The numbers that follow are not calculations or measurements: all are machine-learned estimates of what the specified method would give. Some random noise has been added.

Q: What is the surrogate r2SCAN+rVV10 relaxed work of separation for Fe(110) bonded to HfC(001) (rock salt structure) with 1.2e15 atoms/cm² of N in between (remark: this method has passed no lab check, and failed one on pairs that react)? A: about 1.91 J/m².
The surrogate r2SCAN+rVV10 result for the relaxed film-substrate work of separation of a film of Tl(0001) on Fe2P-type Pd2Si(0001) with C impurities at 1.2e15 cm⁻² at the interface (remark: this method has passed no lab check, and failed one on pairs that react) is 1.0 J/m2.
Surrogate r2SCAN predicts the work of adhesion (energy per area to part the interface into relaxed surfaces, leaving the impurity where the energy is lower) for the interface between Nb(110) and tugarinovite-type MoO2(010) containing a sheet density of 3.7e14 P atoms per cm² (remark: not checked against measurements) to be 2.2 J/m2.
Evaluating the relaxed film-substrate work of separation for the Ag(111)/Mo-ended Mo2B(001) (CuAl2 structure) boundary decorated with 4.4e14 N atoms per square centimetre (remark: this method has passed no lab check, and failed one on pairs that react) with surrogate r2SCAN+rVV10 gives 2.26 J/m².
For reference, the surrogate r2SCAN relaxed work of adhesion for the Cu(111)-on-MoO2(010) (tugarinovite structure) interface carrying 8.7 atoms of C per square nanometre (remark: not checked against measurements) is 0.2 J/m2.
